Machine-learning estimates.

ML-r²SCAN+rVV10 predicts that LaYP2Se8 in P-42c, No. 112 has a second-order elastic constant C13 of 27 GPa.
ML-r²SCAN gives Mn9As2Pd8F in P6_3mc, No. 186 a second-order elastic constant C13 of 89 GPa.
ML-r²SCAN gives Li2SiSe3 in Cmc2_1, No. 36 a second-order elastic constant C13 of 19 GPa.
ML-r²SCAN+rVV10 gives Zn4Po3S2 in C2/m, No. 12 a second-order elastic constant C13 of 23 GPa.
ML-r²SCAN predicts that Cu3AsS in P-1, No. 2 has a second-order elastic constant C13 of 55 GPa.
ML-r²SCAN+rVV10 predicts that SrBi2Te4 in P2/m, No. 10 has a second-order elastic constant C13 of 20 GPa.
ML-r²SCAN gives TaPdAg in P4/nmm, No. 129 a second-order elastic constant C13 of 131 GPa.
ML-r²SCAN gives ErFeGe in Pnma, No. 62 a second-order elastic constant C13 of 53 GPa.
ML-r²SCAN predicts that Zn8Al2B in C2/m, No. 12 has a second-order elastic constant C13 of 60 GPa.
ML-r²SCAN gives La12YNi2Pd5 in Cmmm, No. 65 a second-order elastic constant C13 of 33 GPa.
ML-r²SCAN gives Ce14Th7Co3Pt6 in P-3m1, No. 164 a second-order elastic constant C13 of 40 GPa.
ML-r²SCAN gives Ni5Ir3 in P4/mmm, No. 123 a second-order elastic constant C13 of 201 GPa.